K6HgSe4 (space group P63mc), Y on K's site | ML-HSE (remark: further charges may be stable) | donor level (+1/0) above E$_v$ 1.90 eV
Sr2YMn2GaO7 (space group No. 46) | ML-r²SCAN+U | electron effective mass m* 0.47 m₀
P21/c MoO2(100) on I41/amd ZrSiO4(110) | ML-r²SCAN+rVV10 (remark: this method failed a lab check) | work of separation W$_{sep}$ 1.25 J/m²
amorphous Sb42La32Sc26 oxide | ML-r²SCAN (remark: a learned potential made the glass) | predicted electronic gap counting tail states 3.40 eV
Rb$_4$OCl$_2$ (space group I4/mmm) | ML-r²SCAN | high-frequency dielectric constant ε$_∞$ (r2SCAN) 2.51
BaYP$_2$ (space group P2/m) | ML-r²SCAN | plasma energy 1.60 eV
AgZn on AlGaN2(000-1) | ML-r²SCAN with HSE06 band edges (remark: this method failed a lab check) | electron barrier height 2.75 eV
K$_2$Na$_3$TlOs$_3$F$_{18}$ (space group C2/c) | ML-r²SCAN | electron effective mass m* 48 m₀
Au (space group P63/mmc), dilute P solute | ML-r²SCAN+rVV10 | E$_{sol}$ relative to the pure solute element 1.33 eV
GaAsSb (Sb fraction 0.6875)/Zn$_{0.1875}$Cd$_{0.8125}$S$_{0.625}$Te$_{0.375}$ heterojunction, pseudomorphic on GaAs(001) | ML-HSE06+SOC (remark: this method failed a lab check) | valence band step from Zn$_{0.1875}$Cd$_{0.8125}$S$_{0.625}$Te$_{0.375}$ to GaAs$_{0.3125}$Sb$_{0.6875}$ 1.07 eV
amorphous Sn$_{0.42}$In$_{0.33}$Zn$_{0.25}$O$_{1.58}$ | ML-r²SCAN (remark: a learned potential made the glass) | static dielectric constant 15.3
Tl4RuF6(10-11) surface (space group R-3c) | ML-r²SCAN | valence band maximum below the vacuum level 3.95 eV